Neural-network predictions for materials that may not exist (not first-principles results)

At the ML-r2SCAN level, ZnAuInSc in Pmm2 shows a single-crystal elastic constant C66 of 43.6 GPa. At the ML-HSE06 level, SnLi2S3 in Fdd2 shows an estimated SOC-corrected minimum direct gap of 3.20 eV. According to ML-r2SCAN+U, Fe3V4AlO14 in C2/c has a single-crystal elastic constant C44 of 60.9 GPa. At the ML-r2SCAN level, SrTe4Se13 in C2/c shows a compressional wave velocity of 2.54 km/s. According to ML-r2SCAN, Pd3GeO8 in R-3m has a valence-band separation E_v1 − E_v2 of 0.048 eV. According to ML-r2SCAN+rVV10, HoCuSeS in P-3m1 has a mean atomic volume of 21.1 A^3/atom. At the ML-r2SCAN level, Pd3Ni10Re3Zr3 in P4/mmm shows a spectral reflectance R(λ) at 450 nm of 59.0 %. At the ML-r2SCAN shifted to the HSE06 gap level, CuBaSbOSe2 in P2_1/m shows a linear absorption coefficient (direct transitions, 589 nm) of 1.1 per μm. According to ML-r2SCAN+rVV10 with HSE06 band edges, trigonal Mg3Nb6O11(11-20) covered by L12 Ni3Si(110) (remark: this method failed a lab check) has a Schottky barrier Φ_p of 0.62 eV. At the ML-r2SCAN level, La2Mg3InCu4 in P-4m2 shows an absorption cross section per unit volume of a small sphere in water from 700 to 1350 nm of 4.73 μm²/μm³. At the ML-r2SCAN level, Y2Tl5FeSi6Ir4Pb in P-4m2 shows an inverse volume compressibility of 96 GPa. At the ML-r2SCAN+rVV10 with HSE06 band edges level, emplectite BiCuS2(001) covered by orthorhombic Hf3AlN(021) (remark: this method failed a lab check) shows a Schottky barrier Φ_p of 0.98 eV.